Estimates for ideal, clean interfaces

* Pbcn W₂C(010)/Pbcn Mo₂C(010) junction: ML-predicted r2SCAN+rVV10 work of separation 7.56 J m-2
* Fd-3m LaRh2(100) on Cmcm CaAg(010): ML-predicted r2SCAN+rVV10 work of separation 2.13 J m-2
* Fm3̄m DyH₂(111)/P6₃/mmc WS₂(0001) junction: ML-predicted r2SCAN+rVV10 (remark: this method failed a lab check: work of separation) work of separation 0.79 J m-2
* P6₃/mcm Zr₅Ge₃(101̄0)/Im3̄m Mo(110) junction: ML-predicted r2SCAN+rVV10 work of separation 4.62 J m-2
* Fm3̄m Ag(110)/P6/mmm CoSn(101̄0) junction: ML-predicted r2SCAN+rVV10 work of separation 2.57 J m-2
* P-6m2 WC(11-20) on P-3m1 Ba3MgNb2O9(0001): ML-predicted r2SCAN+rVV10 (remark: this method failed a lab check: work of separation) work of separation 2.33 J m-2
* I4/mmm SrGa₄(101)/R3̄m Bi₂Te₃(0001) junction: ML-predicted r2SCAN+rVV10 (remark: this method failed a lab check: work of separation) work of separation 0.77 J m-2
* Pmmn Ag₃Sn(001)/Pmn2₁ Cu₂HgSiS₄(110) junction: ML-predicted r2SCAN+rVV10 (remark: this method failed a lab check: work of separation) work of separation 0.74 J m-2
* Pbcn FeAl₃Si₂(110)/Pm3̄m TiRe(110) junction: ML-predicted r2SCAN+rVV10 work of separation 4.33 J m-2
* Fm3̄m Au(110)/F4̄3m AlP(110) junction: ML-predicted r2SCAN+rVV10 (remark: this method failed a lab check: work of separation) work of separation 1.61 J m-2
* R3̄m Bi(011̄2)/Pmmn Cu₃Ge(001) junction: ML-predicted r2SCAN+rVV10 work of separation 1.28 J m-2
* Pm3̄m TbZn(100)/Pnma PdGe(011) junction: ML-predicted r2SCAN+rVV10 work of separation 2.91 J m-2